Machine-learning estimates, not calculations

estimated r²SCAN+rVV10 predicts that a film of monoclinic Hf2Te(001) on cubic SrMg(100) has a W_sep of 1.06 J/m^2.

estimated r²SCAN+rVV10 predicts that R-3m Ge4As2Te7(0001) on Cmc21 Ag5SbS4(110) has a W_sep of 0.3 J/m^2.